Rough figures, taken from calculations and perturbed at random

1. cubic Sc2O3 (space group Ia-3), Vac_{Sc}-Vac_{O} complex: approximate HSE06 binding energy Eb for Fermi level at the conduction band minimum (energy cost of separating the pair) -0.26 eV
2. 2H-MoS2 (space group P6_3/mmc), Se_{S}-F_{S} complex: approximate HSE06 (remark: F_S–Se_S(0) has its parts in two layers) binding energy Eb for neutral pair from neutral constituents (energy cost of separating the pair) 0 eV
3. α-Al2O3 (space group R-3c), Be_{Al} defect: approximate HSE06 (0/−1) CTL below the CBM 6.64 eV
4. wurtzite AlN (space group P63mc), Ti on Al's site next to interstitial H: approximate HSE06 binding energy Eb for Ti_{Al}⁻¹ + H_{i}⁻¹ → (Ti_{Al}–H_{i})⁻² (energy cost of separating the pair) 0.41 eV
5. ordered Hf0.5Zr0.5O2 (space group Pc), Y_{Hf}-C_{O} complex, ordered alloy: approximate HSE06 binding energy Eb for C_{O}⁺² + Y_{Hf}⁻¹ → (C_{O}–Y_{Hf})⁺¹ (energy cost of separating the pair) 0.45 eV
6. anatase TiO2 (space group I41/amd), Al on Ti's site next to F on O's site: approximate HSE06 binding energy Eb for Al_{Ti}⁰ + F_{O}⁺¹ → (Al_{Ti}–F_{O})⁺¹ (energy cost of separating the pair) 0.33 eV
7. 4H-SiC, C_{i}-Sc_{Si} complex: approximate HSE06 binding energy Eb for Sc_{Si}⁻¹ + C_{i}⁺¹ → (Sc_{Si}–C_{i})⁰ (energy cost of separating the pair) 1.11 eV
8. diamond cubic Si (space group Fd-3m), P on Si's site next to a vacancy of Si: approximate HSE06 binding energy Eb for P_{Si}⁺¹ + Vac_{Si}⁻¹ → (P_{Si}–Vac_{Si})⁰ (energy cost of separating the pair) 1.28 eV
9. 2H-WSe2, P_{Se}-N_{Se} complex: approximate HSE06 binding energy Eb for N_{Se}⁰ + P_{Se}⁰ → (N_{Se}–P_{Se})⁰ (energy cost of separating the pair) 0.22 eV
10. sinoite (Si2N2O), Vac_{Si}-O_{N} complex: approximate HSE06 (remark: O_N–v_Si(-3) may not be converged; O_N–v_Si can rearrange into a lower defect) (−2/−3) CTL above the VBM 2.6 eV
11. wurtzite GaN (space group P6_3mc), Be_{i}-Zn_{Ga} complex: approximate HSE06 binding energy Eb for Zn_{Ga}⁻¹ + Be_{i}⁺² → (Zn_{Ga}–Be_{i})⁺¹ (energy cost of separating the pair) 1.6 eV
12. polar orthorhombic HfO2 (space group Pca2_1), hydrogen hopping between interstitial positions, q=-1: approximate HSE06 migration barrier Em in the [1 0 0] direction 0.54 eV
13. monoclinic ZrO2 (space group P2_1/c), Y_{Zr}-Mg_{Zr} complex: approximate HSE06 (remark: the host may rearrange around Mg_Zr–Y_Zr(+1); the host may rearrange around Mg_Zr(+1)) binding energy Eb for Mg_{Zr}⁺¹ + Y_{Zr}⁰ → (Mg_{Zr}–Y_{Zr})⁺¹ (energy cost of separating the pair) 0.67 eV
14. MgO (space group Fm-3m), Sc_{Mg}-B_{Mg} complex: approximate HSE06 (+1/0) CTL above the VBM 5.82 eV
15. beta-Ga2O3, Vac_{Ga}-N_{O} complex: approximate HSE06 (remark: N_O–v_Ga can rearrange into a lower defect; v_Ga(+1) can rearrange into a lower defect; the host may rearrange around v_Ga(+1); v_Ga can rearrange into a lower defect) binding energy Eb for N_{O}⁺² + Vac_{Ga}⁺¹ → (N_{O}–Vac_{Ga})⁺³ (energy cost of separating the pair) 6 eV
16. cubic BAs (space group F-43m), As on B's site next to As on B's site: approximate HSE06 binding energy Eb for neutral pair from neutral constituents (energy cost of separating the pair) 1 eV
17. CuAu-type In0.5Ga0.5As, Sn_{In}-Sn_{In} complex, ordered alloy: approximate HSE06 (remark: Sn_In–Sn_In(+2) can rearrange into a lower defect) binding energy Eb for neutral pair from neutral constituents (energy cost of separating the pair) -0.93 eV
18. bixbyite Y2O3, Vac_{Y}-Vac_{O} complex: approximate HSE06 binding energy Eb for neutral pair from neutral constituents (energy cost of separating the pair) 6.15 eV
19. c-BN, Si_{B}-C_{N} complex: approximate HSE06 donor ionization energy (+1/0) 5.19 eV
20. CaF2 (space group Fm-3m), La on Ca's site next to interstitial H: approximate HSE06 (remark: the host may rearrange around La_Ca–H_i(-1)) acceptor ionization energy (0/−1) 9.04 eV
21. fluorite-type CoSi2 (space group Fm-3m), diffusion of cobalt-site germanium via cobalt vacancies: approximate r2SCAN (remark: In r2SCAN the search met a form with two or more host atoms on other elements' sites, 1.7 eV under the path's top) three-dimensional migration energy 2.7 eV
22. diamond (C), S_{C}-S_{C} complex: approximate HSE06 binding energy Eb for S_{C}⁻¹ + S_{C}⁰ → (S_{C}–S_{C})⁻¹ (energy cost of separating the pair) 2.75 eV
23. bcc Ta (space group Im-3m), diffusion of tantalum-site indium via tantalum vacancies: approximate r2SCAN three-dimensional migration energy 1.43 eV
24. c-In2O3, Vac_{In}-Sn_{In} complex: approximate HSE06 (remark: the host may rearrange around Sn_In–v_In(+1)) binding energy Eb for Sn_{In}⁺¹ + Vac_{In}⁰ → (Sn_{In}–Vac_{In})⁺¹ (energy cost of separating the pair) 0.7 eV
25. zinc-blende ZnTe (space group F-43m), magnesium hopping between interstitial positions, q=+2: approximate r2SCAN three-dimensional migration energy 0.36 eV
26. beta-Si3N4, Si_{N}-O_{N} complex: approximate HSE06 binding energy Eb for O_{N}⁺¹ + Si_{N}⁺¹ → (O_{N}–Si_{N})⁺² (energy cost of separating the pair) -0.62 eV
27. rhombohedral TaLiO3 (space group R3c), silver hopping between interstitial positions, q=+2, unpaired electrons: 1: approximate HSE06 energy barrier for migration within the (0 0 1) plane 2.13 eV
28. α-quartz GeO2 (space group P3_121), arsenic hopping between interstitial positions, q=+3: approximate r2SCAN migration barrier Em in the [0 1 0] direction 1.08 eV
29. ZB InP, Vac_{In}-S_{P} complex: approximate HSE06 (remark: S_P–v_In(+1) can rearrange into a lower defect; S_P–v_In can rearrange into a lower defect; v_In(0) can rearrange into a lower defect; the host may rearrange around v_In(0); v_In can rearrange into a lower defect) binding energy Eb for S_{P}⁺¹ + Vac_{In}⁰ → (S_{P}–Vac_{In})⁺¹ (energy cost of separating the pair) 0.35 eV
30. alpha-quartz SiO2 (space group P3_221), O_{i}-S_{O} complex: approximate HSE06 binding energy Eb for neutral pair from neutral constituents (energy cost of separating the pair) 2.86 eV
31. InGaZnO4 (space group P2/m), Si on Ga's site next to a vacancy of In, an ordered alloy: approximate HSE06 (remark: Si_Ga–v_In(+1) can rearrange into a lower defect; the host may rearrange around Si_Ga–v_In(+1); Si_Ga–v_In can rearrange into a lower defect) (+1/−1) CTL above the VBM 1.42 eV
32. hafnon (HfSiO4), La_{Hf}-Al_{Si} complex: approximate HSE06 (remark: Al_Si–La_Hf can rearrange into a lower defect) binding energy Eb for Al_{Si}⁰ + La_{Hf}⁺¹ → (Al_{Si}–La_{Hf})⁺¹ (energy cost of separating the pair) 0.22 eV